A machine-learned model estimated all of the following values to approximate the stated functional; they are not calculations or measurements. Some random noise has been added.

For a system consisting of Ge substituting for Si at an interface site in the amorphous Si0.9Ge0.1O2/Si(001) stack (remark: an idealized interface; a learned potential made the glass), the ML-r2SCAN best-site segregation energy is -0.13 eV.
Density functional theory with ML-HSE06 puts the pairing energy (isolated neutral defects minus neutral pair, positive if bound) for a pair of adjacent defects in cuprite Cu2O comprising the Cu monovacancy and substitutional Cl on the O site at 2.8 eV.
ML-r2SCAN separation energy per unit area (after relaxation, impurity kept on the side that minimizes the energy) for an overlayer of In(101) on Hf-ended HfB2(0001) (aluminium diboride structure) with F at an areal density of 2.6 nm^-2 at the buried interface (remark: not checked against measurements): 1.81 J/m².
Modelling a single Ag interstitial at the plane of contact between Cr3Si and SiGe(110) (remark: an idealized interface) with ML-r2SCAN, one finds that the solute segregation energy (energy with the dopant at its preferred interface site less that with it in the semiconductor) is -2.05 eV.
The predicted segregation energy per dopant atom for an extra Cr atom between lattice sites at the Si(001) face beneath a layer of YGa6 (relaxed from COD 1523759) (remark: an idealized interface), using ML-r2SCAN, is -1.0 eV.
The predicted segregation energy (negative when the best interface site is more stable than a site inside the semiconductor) for an extra F atom between lattice sites where Sr5Ge3 meets Ge(110) (remark: an idealized interface), using ML-r2SCAN, is -3.2 eV.
Here the interstitial binding energy (relative to the existing neutral cluster and a distant neutral interstitial, positive if bound) for a monovacancy with three P substituted in its first shell in silicon after capturing an interstitial Al atom is given by ML-HSE06 as 5.2 eV.
We report the ML-r2SCAN+rVV10 relaxed work of separation (impurity left on the energetically preferred surface) for an interface holding 10.7 atoms of N per square nanometre between Al3Sc(111) and C49-type TiSi2(111) (remark: this method has passed no lab check, and failed one on pairs that react) as 1.4 J/m2.
